Estimates from a network trained on simulations for real and hypothetical materials (not calculations)

Cu2Zn8Al in C2/m, Al migration by the interstitial mechanism, path: the easiest / ML-r2SCAN on a learned potential's paths / migration energy ΔE_m: 0.3 eV
Na₂O₂ in P6̄2m, Cl atom occupying an O lattice site / ML-DFT-HSE06 (remark: further charges may be stable) / acceptor level (0/-) above E_v: 1.8 eV
CsCdP3O9 in Pnma, In on Cd's site / ML-r2SCAN with HSE06 band edges (remark: further charges may be stable) / acceptor level (0/-) above E_v: 5.2 eV
TaAg4SbSe2S4 in P-43m / ML-DFT-HSE06 / high-frequency dielectric constant: 5.2
I41/amd TiO2(101) on Pm-3m SrHg(110) / ML-r2SCAN+rVV10 (remark: this method failed a lab check) / W_sep: 1.6 J/m²
Na₃SbSe₄ in C2/c, pair of Sb_Se and Se_Sb antisite defects, charge: 0 / ML-DFT-r2SCAN / formation energy of a close antisite pair: 2.7 eV
Hf₃Y₅As₄C₅ in P2/c, neutral missing As atom, arsenic-rich environment / ML-DFT-r2SCAN / defect formation enthalpy ΔH_f: 2.2 eV
non-crystalline In₁₉.₆Zn₁₂.₇Ge₈.₆O₅₉.₂ / ML-DFT-r2SCAN (remark: a learned potential made the glass) / ε_s: 14